Estimates for ideal, clean interfaces

compound & method & remark & work of separation [J/m²] \\
\hline
Al(001)–Si-terminated W5Si3(110) (W5Si3 structure) interface & ML-predicted r²SCAN+rVV10 & this method has passed no lab check, and failed one on pairs that react & 2.1 \\
orthorhombic Ag2BaSnSe4(010)/tetragonal KInTe2(100) junction & ML-predicted r²SCAN+rVV10 & - & 0.69 \\
orthorhombic W2C(010)/hexagonal Mg(0001) junction & ML-predicted r²SCAN+rVV10 & - & 3.03 \\
cubic ErAs(100)/cubic MgAl2O4(100) junction & ML-predicted r²SCAN+rVV10 & this method failed a lab check: work of separation & 1.72 \\